Estimates for ideal, clean interfaces

[ML-predicted r²SCAN+rVV10] film of bcc W(100) on rhombohedral RbLuSe2(11-20) (remark: this method failed a lab check: work of separation): interface separation energy = 1.37 J/m^2
[ML-predicted r²SCAN+rVV10] film of orthorhombic IrSi(011) on monoclinic ZnWO4(110) (remark: this method failed a lab check: work of separation): interface separation energy = 2.44 J/m^2
[ML-predicted r²SCAN+rVV10] film of rhombohedral Ge4As2Te7(0001) on trigonal SrSb2O6(10-11): interface separation energy = 0.38 J/m^2
[ML-predicted r²SCAN+rVV10] Al(001)/ZnWO4(010) interface (remark: this method failed a lab check: a work of adhesion's change between two substrates): work of interfacial separation per unit area = 1.08 J/m^2
[ML-predicted r²SCAN+rVV10] film of hexagonal WC(10-11) on rock-salt ErAs(100): interface separation energy = 2.31 J/m^2
[ML-predicted r²SCAN+rVV10] film of cubic ThN(100) on tetragonal PrOI(001) (remark: this method failed a lab check: work of separation): interface separation energy = 0.48 J/m^2
[ML-predicted r²SCAN+rVV10] film of hexagonal TaB2(10-12) on cubic Cu3Au(110): interface separation energy = 3.69 J/m^2
[ML-predicted r²SCAN+rVV10] film of fcc Pt(110) on cubic RhSi(110): interface separation energy = 4.33 J/m^2
[ML-predicted r²SCAN+rVV10] film of Cu3Au-type PaIr3(110) on tetragonal ZnSnAs2(110) (remark: this method failed a lab check: work of separation): interface separation energy = 3.45 J/m^2
[ML-predicted r²SCAN+rVV10] Im-3m Fe(110) on P63/mmc CaIn2P2(10-10) (remark: this method failed a lab check: work of separation): interface separation energy = 1.91 J/m^2
[ML-predicted r²SCAN+rVV10] Im-3m Ta(110) on R-3m SrSn2As2(0001): interface separation energy = 1.65 J/m^2
[ML-predicted r²SCAN+rVV10] Fd-3m YPt2(100) on Pnma Ru2Si(001): interface separation energy = 3.4 J/m^2
[ML-predicted r²SCAN+rVV10] film of rhombohedral NaLuS2(10-14) on PbFCl-type LaSF(101): interface separation energy = 1.07 J/m^2
[ML-predicted r²SCAN+rVV10] film of NaTl-type LiGa(110) on cubic LaNi2(111): interface separation energy = 1.96 J/m^2
[ML-predicted r²SCAN+rVV10] film of D03 Fe3Al(100) on spinel Co3O4(100) (remark: this method failed a lab check: work of separation): interface separation energy = 4.24 J/m^2
[ML-predicted r²SCAN+rVV10] film of D022 NbGa3(001) on sulvanite-type Cu3TaTe4(100) (remark: this method failed a lab check: work of separation): interface separation energy = 0.95 J/m^2